These calculated values have been blurred a little, so none is exact.

For the dopant segregation energy referenced to the bulk of As substituting for Si in atomic layer 1 of the interface between amorphous Ti₀.₅₀Si₀.₅₀ and Si (site 3, coordinated by 4 Ti and 2 Si, sample 7), approximate r²SCAN (VASP, relaxed, k points: 4) yields about -1.12 eV.
Going by approximate r²SCAN (VASP, relaxed, spin orbit: False), the dopant segregation energy referenced to the bulk for Sb substituting for Si in atomic layer 2 of the interface between amorphous Ti₀.₅₀Si₀.₅₀ and Si (site 4, coordinated by 2 Ti and 4 Si, sample 9) should be -1.02 eV.
We report the approximate HSE06+SOC dopant segregation energy referenced to the bulk for Se substituting for Si in plane 4 (site 8, 4 Si neighbors) at the a-Ti₀.₅₀Si₀.₅₀/Si interface, wide sample 7 as -0.61 eV.
We report the approximate r²SCAN (VASP, relaxed, force limit: 0.01) dopant segregation energy referenced to the bulk for Al for Si in plane 2 (site 3, with 1 Ti and 4 Si as neighbours) at a contact of amorphous Ti0.62Si0.38 on Si, sample 1 as about -1.1 eV.
With exchange and correlation described by approximate r²SCAN (Ansatz, on VASP's structure, k points: 4), the dopant segregation energy referenced to the bulk for substitutional Ga on Si site 1 (2 Ti and 4 Si neighbors) in the film of the amorphous Ti₀.₅₀Si₀.₅₀/Si contact (sample 6) is -0.95 eV.
The approximate r²SCAN (VASP, relaxed, k points: 4) value of the dopant segregation energy referenced to the bulk for P substituting for Si in atomic layer 2 of the interface between amorphous Ti₀.₅₀Si₀.₅₀ and Si (site 1, coordinated by 1 Ti and 4 Si, sample 7) is about -0.36 eV.
Here the dopant segregation energy referenced to the bulk for As for Si in plane 2 (site 1, with 4 Si as neighbours) at a contact of amorphous Ti0.50Si0.50 on Si, sample 1 is given by approximate r²SCAN (VASP, relaxed, k points: 4) as -0.69 eV.
The approximate r²SCAN (Ansatz, on VASP's structure) value of the dopant segregation energy referenced to the bulk for sample 13 of Si₀.₅Ge₀.₅ contacted by amorphous Ti₀.₅₀(Si,Ge)0.50 with the Si atom at site 1 of plane 3 (adjacent to 1 Ge and 3 Si) replaced by Sn is 0.21 eV.
We report the approximate HSE06+SOC dopant segregation energy referenced to the bulk for Se for Si in plane 4 (site 2, with 2 Ge and 2 Si as neighbours) at a contact of amorphous Ti0.50(Si,Ge)0.50 on Si0.5Ge0.5, sample 13 as -1.15 eV.
Approximate HSE06+SOC puts the dopant segregation energy referenced to the bulk for Se for Si in the film (site 2, with 5 Ti and 3 Si as neighbours) at a contact of amorphous Ti0.50Si0.50 on Si, sample 1 at -1.47 eV.
For the dopant segregation energy referenced to the bulk for Se for Si in the film (site 3, with 4 Ti and 1 Si as neighbours) at a contact of amorphous Ti0.50Si0.50 on Si, sample 10, the approximate r²SCAN (VASP, relaxed) value is -2.1 eV.
For a system consisting of Se substituting for Ge in plane 2 at the interface of amorphous Ti₀.₅₀(Si,Ge)0.50 on Si₀.₅Ge₀.₅ (site 4, with 2 Ti, 2 Ge and 1 Si neighbors, sample 10), the approximate r²SCAN (VASP, relaxed) dopant segregation energy referenced to the bulk is -2.0 eV.
For the Ge-site As impurity in the a-Ti₀.₆₂(Si,Ge)0.38 contact layer on Si₀.₅Ge₀.₅ (sample 1, site 7, coordination shell: 8 Ti, 1 Si), the dopant segregation energy referenced to the bulk expected from approximate r²SCAN (VASP, relaxed) is about -1.5 eV.
Approximate r²SCAN (Ansatz, on VASP's structure) predicts the dopant segregation energy referenced to the bulk for substitutional As on Si site 8 (7 Ti and 1 Si neighbors) in the film of the amorphous Ti₀.₅₀Si₀.₅₀/Si contact (sample 1) to be about -1.33 eV.
Question: For sample 2 of Si₀.₅Ge₀.₅ contacted by amorphous Ti₀.₅₀(Si,Ge)0.50 with the Si atom at site 1 of plane 5 (adjacent to 2 Ge and 2 Si) replaced by Se, what is the dopant segregation energy referenced to the bulk in approximate r²SCAN (VASP, relaxed, force limit: 0.01)? Answer: -0.32 eV.
